Approximate values: calculated results with some random noise added.

This section concerns a Σ17(410) grain boundary in Cu with C in hole 1 and C in hole 2 and C in hole 3 and C for its roomy atom, whose GB segregation energy E_seg per defect in approximate LDA (Quantum ESPRESSO, on a learned potential's structure) is about -1.09 eV.
For the Mo Σ17(530) boundary (O in interstitial void no. 3), approximate DFT-r2SCAN gives the GB segregation energy E_seg per defect as -2.2 eV.
[approximate DFT-r2SCAN] The GB segregation energy E_seg per defect for a Σ5(210) grain boundary in Cu, second form, with O in hole 1 is -0.64 eV.
The short answer is that the approximate DFT-r2SCAN GB segregation energy E_seg per defect for a Σ11(332) grain boundary in Cu with P in hole 1 is -0.19 eV.
For a Σ11(113) grain boundary in Ir with Cl in hole 1, the GB segregation energy E_seg per defect at the approximate LDA (Quantum ESPRESSO, on a learned potential's structure) level of theory is -2.15 eV.
We consider a (21-30) grain boundary in Ru, second form, with C in hole 1, for which the approximate HSE06 (Ansatz, on a learned potential's structure, mesh ang: 24) GB segregation energy E_seg per defect is -1.84 eV.
Going by approximate r2SCAN (Ansatz, on a learned potential's structure, mesh ang: 32), the GB segregation energy E_seg per defect for a Σ13(320) grain boundary in W with vacancies at both the loose site and the tight site should be about -1.90 eV.
Note on the Mo Σ17(530) boundary (C in interstitial void no. 2): GB segregation energy E_seg per defect with approximate DFT-r2SCAN is about -2.51 eV.
Q: What is the approximate DFT-r2SCAN GB segregation energy E_seg per defect for the Σ5(210) boundary of copper with its compressed atomic site left vacant in a cell enlarged by a factor of 2? A: about -1.1 eV.
Note on the C-doped Cu Σ5(210) grain boundary (interstitial site 1, 2× cell): GB segregation energy E_seg per defect with approximate r2SCAN (Ansatz, on a learned potential's structure, coarse mesh) is about -0.7 eV.
We consider a (10-13) grain boundary in Ru with S in hole 1 and S for its roomy atom, for which the approximate r2SCAN (VASP, on a learned potential's structure, coarse mesh) GB segregation energy E_seg per defect is about -1.55 eV.
